# Output of a DFT surrogate for known or invented materials (not first-principles results)

Si(001)–WRh3 interface, with segregated Al / ML-r²SCAN with HSE06 band edges (remark: this method failed a lab check) / n-type barrier height: 0.64 eV
BeTe(001)–Au2Pb interface / ML-r²SCAN with HSE06 band edges (remark: this method failed a lab check) / n-type barrier height: 1.91 eV
AlGaN2(0001)–Hf3Si2 interface / ML-r²SCAN with HSE06 band edges (remark: this method failed a lab check) / n-type barrier height: 0.76 eV
ScRu on GaAs(110) / ML-r²SCAN with HSE06 band edges (remark: this method failed a lab check) / n-type barrier height: 0.48 eV